Te–Zn–Ti–O glass (20.7 at.% Te, 17.2 at.% Zn, 1.2 at.% Ti and 60.9 at.% O) by ML-r2SCAN with HSE06's shift (remark: a learned potential made the glass; this method failed a lab check) -> estimated Tauc gap 3.72 eV
Bi2(TeO3)3 (space group P21/c) by ML-r2SCAN -> effective mass of a hole (m*h) 4.7 m_0
CsNdS2 (space group R-3m) by ML-r2SCAN and r2SCAN+rVV10 -> low-frequency dielectric constant 12.4
In2Hf3O9 (space group C2) by ML-r2SCAN0 -> estimated bandgap energy 5.76 eV
V2AlC on BeTe(001) by ML-r2SCAN -> interface energy E_int 0.99 J m⁻²
C20H16N14Ni (space group P-1) by ML-r2SCAN -> average linear thermal expansion coefficient at 300 K 19.4 ppm/K
Ag3Sn(001) (Pmmn)/mercuric iodide (001) (P42/nmc) by ML-r2SCAN+rVV10 with HSE06 band edges (remark: this method failed a lab check) -> Schottky barrier Φn -0.02 eV
Ra8Mg8O21 (space group Pm) by ML-r2SCAN -> bulk modulus B 86 GPa
GaSb/In0.75Al0.25P0.3125Sb0.6875 on GaSb(001) by ML-HSE06 with spin–orbit coupling (remark: this method failed a lab check) -> conduction band lineup (In0.75Al0.25P0.3125Sb0.6875 measured from GaSb) -0.13 eV
interface of In0.25Ga0.75As0.6875Sb0.3125 with aluminum arsenide, coherently strained to (001)-oriented AlAs0.375Sb0.625 by ML-HSE06 with spin–orbit coupling (remark: this method failed a lab check) -> valence band lineup (In0.25Ga0.75As0.6875Sb0.3125 measured from AlAs) 0.66 eV
Pca21 HfO2(110) on P21/c TaON(11-1) by ML-r2SCAN+rVV10 with HSE06 band edges -> valence band lineup (HfO2 measured from TaON) -1.30 eV
La6Ge2Si (space group Immm) by ML-PBEsol -> estimated bandgap energy 0.00 eV
1L-ZrS3/scandium(10-10) interface by ML-r2SCAN+rVV10 -> unrelaxed work of adhesion 6.51 J m⁻²
HfRu on ZnO(000-1) by ML-r2SCAN -> interface energy E_int -1.63 J m⁻²
SbTeSe glass (atomic ratio Sb:Te:Se = 40:28:32) by ML-r2SCAN with HSE06's shift (remark: a learned potential made the glass; this method failed a lab check) -> estimated Tauc gap 0.93 eV
Be2Fe in contact with germanium(110) by ML-r2SCAN with HSE06 band edges (remark: this method failed a lab check) -> Schottky barrier Φn 0.43 eV